Output of a DFT surrogate for real and hypothetical materials (not calculations)

With ML-DFT (r2SCAN), we obtain for a-Mg38.1Al7.2Ti2.9O46.1N5.7 (remark: a learned potential made the glass) an estimated band gap E_g including band-tail states of 2.8 eV.
Calculations on amorphous Al55Si45 oxynitride with 38% N with ML-hybrid DFT (HSE06) (remark: a learned potential made the glass) yield an estimated band gap E_g including band-tail states of 4.3 eV.